formula, symmetry, theory, ρ [g/cm³]
Be₃O₉Se₂TeZn₅, P-1, ML-r2SCAN+rVV10, 5.3